Approximate values from a learned model for possibly hypothetical materials.

Crystal  Space group  Theory  αe [Å³ per formula unit]
TaGaO4  C2/m, monoclinic  ML-DFT (r2SCAN)  9
Pt2Pb3O5  P21/c  ML-hybrid DFT (HSE06)  28
ZnF6  C2/c, monoclinic  ML-hybrid DFT (HSE06)  7
Mn3Te2S  Cc  ML-r2SCAN and r2SCAN+rVV10  24
In2Sr3O5Te  P4/mmm, tetragonal  ML-hybrid DFT (HSE06)  27
CrLaO3  Imma, orthorhombic  ML-DFT (r2SCAN)  8
ZnHgSe2  P-4m2, tetragonal  ML-hybrid DFT (HSE06)  17
Na2BiSO4F3  P-1  ML-hybrid DFT (HSE06)  12